crystal, symmetry, method, εs
Rb2NaScF6, "Fm-3m, #225", ML-DFT-r2SCAN, 7.0
Pb3LaRhTi3O12, "R3, #146", ML-DFT-r2SCAN, 91
Ca5Se3O14, "C2/m, #12", ML-DFT-r2SCAN, 16.3
Na3Cd2SbO6, "C2/m, #12", ML-DFT-HSE06, 10.2
AgInSi2As4, "I-4, #82", ML-r2SCANh, 13.8
BaMg2Hf2O7, I4/mmm, ML-DFT-r2SCAN, 30.9
Rb4LiAgAl2F12, "Cmcm, #63", ML-DFT-r2SCAN, 7.9
Zn2TaO5, "Pnma, #62", ML-r2SCAN and HSE06, 15.4
Sn3VO5, "P1, #1", ML-r2SCAN+U and HSE06, 24.9
Mg3BeON2, "P4/mmm, #123", ML-DFT-r2SCAN, 13.2
ZnGaVO4, "Imma, #74", ML-r2SCAN+U and HSE06, 11.0
Ba2ZnAs2, "Ibam, #72", ML-r2SCAN and r2SCAN+rVV10, 20.0
Ta6Mo3Br4O30, "R-3m, #166", "ML-r2SCAN+U, with HSE06's ε∞", 24.3
barium chlorate, "Fdd2, #43", ML-DFT-r2SCAN, 6.49
RaNbGe6O13, "P-1, #2", ML-r2SCAN and PBEsol, 12.0
NdGeGaO5, "P2_1/c, #14", ML-DFT-r2SCAN, 11.5
Ca2Hf(ZrN2)N2, "P-3m1, #164", ML-DFT-r2SCAN, 80
PbAl2Nb2O9, "C2/c, #15", ML-r2SCAN and r2SCAN+rVV10, 27.2
Pb5Ti4ZrO15, "R3m, #160", ML-DFT-r2SCAN, 92
Cs6Rb2HfSnO8, "Pc, #7", ML-DFT-r2SCAN, 10.4
K4MgP14, "P-1, #2", ML-DFT-r2SCAN, 8.5
LiTl(NO3)2, C2/c, ML-DFT-r2SCAN, 9.7
Lu2Be2TeAs2Se, Cm, ML-DFT-r2SCAN, 15.8
InAl2TiO6, "Pna2_1, #33", ML-r2SCAN+U and HSE06, 13.5
WMo2Se4S2, "P3m1, #156", ML-r2SCAN and r2SCAN+rVV10, 11.8
GaIn4Sb5, "Imm2, #44", ML-HSEsol, 15.9
Cd2TiO3F2, "P2/m, #10", ML-DFT-r2SCAN, 24.2
CsTlCaBr6, "P312, #149", ML-r2SCAN and r2SCAN+rVV10, 6.27
ZnGa2Se4, I-4, ML-r2SCAN and r2SCAN+rVV10, 9.7
CdNi3XeO8, "R-3m, #166", ML-r2SCAN+U and HSE06, 8.9
Ba2InSbO6, Fm-3m, ML-DFT-r2SCAN, 17.9
Cs2Hg(TeO3)2, C2/m, ML-DFT-r2SCAN, 10.5